Predictions of a model fitted to DFT for known or invented materials

* monoclinic In7Ga4Ca3 (space group C2/m): ML-r²SCAN minimum plasma frequency 3.54 eV
* Mg2Co5PdSi2 (space group P4/mbm): ML-r²SCAN minimum plasma frequency 1.72 eV
* YRh2N2 (space group Fddd): ML-r²SCAN minimum plasma frequency 2.10 eV
* tetragonal CoSrN (space group P4/mmm): ML-r²SCAN minimum plasma frequency 0.58 eV
* Hf8PdAg2 (space group C2/m): ML-r²SCAN minimum plasma frequency 2.06 eV
* tetragonal Al10Ni9Ge5Rh6 (space group I4/mmm): ML-r²SCAN minimum plasma frequency 2.60 eV
* hexagonal Al9Ni2Na (space group P6/mmm): ML-r²SCAN minimum plasma frequency 4.07 eV
* monoclinic SnNiS3 (space group P2_1/m): ML-r²SCAN+rVV10 minimum plasma frequency 0.71 eV
* orthorhombic Sc4Ni4Zr2Hf (space group Immm): ML-r²SCAN minimum plasma frequency 1.93 eV
* monoclinic Cu6Pt5Pd (space group P2/m): ML-r²SCAN minimum plasma frequency 5.38 eV
* hexagonal CuAuSr2 (space group P6_3/mmc): ML-r²SCAN+rVV10 minimum plasma frequency 3.46 eV
* Y4Pt2In3 (space group C2/m): ML-r²SCAN minimum plasma frequency 2.22 eV
* monoclinic Sc4Sn2Y3 (space group C2/m): ML-r²SCAN minimum plasma frequency 1.36 eV
* orthorhombic In4Mo3Hf (space group Pmmm): ML-r²SCAN minimum plasma frequency 2.88 eV
* MnZn2 (space group Pnma): ML-r²SCAN minimum plasma frequency 3.32 eV
* tetragonal AlGa2Zr (space group P4/mmm): ML-r²SCAN minimum plasma frequency 6.89 eV
* Si2Al (space group Pnma): ML-r²SCAN minimum plasma frequency 2.03 eV
* monoclinic Co2NP (space group P2_1/m): ML-r²SCAN minimum plasma frequency 2.37 eV
* triclinic Cu5GaSr6Si (space group P-1): ML-r²SCAN minimum plasma frequency 1.56 eV
* monoclinic IrLa4SbTe2 (space group P2/m): ML-r²SCAN+rVV10 minimum plasma frequency 1.91 eV
* tetragonal Rh3Hf2Sr4Na2N7 (space group P-42m): ML-r²SCAN minimum plasma frequency 0.25 eV
* tetragonal Pd3FeY4 (space group P4/mmm): ML-r²SCAN minimum plasma frequency 3.96 eV
* BiPd3In2 (space group P6/mmm): ML-r²SCAN minimum plasma frequency 4.14 eV
* LaCeMg6Cd2Rh6 (space group P63/mmc): ML-r²SCAN minimum plasma frequency 2.32 eV
* rhombohedral PtIr2NiLa6 (space group R3): ML-r²SCAN minimum plasma frequency 2.06 eV
* Ba2AgNi (space group R3m): ML-r²SCAN+rVV10 minimum plasma frequency 2.56 eV
* hexagonal IrZn8Mg3Y6 (space group P-6): ML-r²SCAN minimum plasma frequency 2.19 eV
* hexagonal Al3CuNb3Sb2 (space group P-62m): ML-r²SCAN minimum plasma frequency 2.08 eV
* ScCo2Zn (space group P4/mmm): ML-r²SCAN minimum plasma frequency 2.45 eV
* rhombohedral Ni6CdSi (space group R-3m): ML-r²SCAN minimum plasma frequency 3.23 eV
* rhombohedral Rh3Pt2Ga2Ca2 (space group R3m): ML-r²SCAN minimum plasma frequency 2.90 eV
* monoclinic Ag5SbSe6 (space group C2/m): ML-r²SCAN minimum plasma frequency 2.56 eV